Estimated by a model fitted to DFT

Q: What does ML-estimated r²SCAN+rVV10 give for trigonal Ag2BaS2(0001) covered by bcc V(110) (remark: this method failed a lab check: work of separation)?
A: The W_sep is 1.99 J/m2.

Task: estimate the ML-estimated r²SCAN+rVV10 result for orthorhombic Mo2C(101) covered by orthorhombic Pt2Ge3(100).
Answer: W_sep 3.87 J/m2

Q: What does ML-estimated r²SCAN+rVV10 give for orthorhombic Rb2ZnCl4(010) covered by orthorhombic In4Te3(010)?
A: The W_sep is 0.21 J/m2.

Task: estimate the ML-estimated r²SCAN+rVV10 result for Fm-3m Pt(110) on Fd-3m PrPt2(110).
Answer: W_sep 4.35 J/m2

Q: What does ML-estimated r²SCAN+rVV10 give for stannite Cu2CdSnTe4(001) covered by B2 VTc(110) (remark: this method failed a lab check: work of separation)?
A: The W_sep is 2.16 J/m2.

Task: estimate the ML-estimated r²SCAN+rVV10 result for orthorhombic BaI2(001) covered by bcc Na(110) (remark: this method failed a lab check: work of separation).
Answer: W_sep 0.3 J/m2

Task: estimate the ML-estimated r²SCAN+rVV10 result for trigonal AgScSe2(0001) covered by CsCl-type ThTe(110) (remark: this method failed a lab check: work of separation).
Answer: W_sep 1.23 J/m2

Task: estimate the ML-estimated r²SCAN+rVV10 result for B20 PdGa(110) covered by tetragonal Ti5Se4(100).
Answer: W_sep 1.36 J/m2